{"compound": "amorphous Si77Ge16Ca7 oxide", "method": "ML-r2SCAN with HSE06's shift", "remark": "a learned potential made the glass; this method failed a lab check", "real part of the refractive index at 633 nm": 1.511}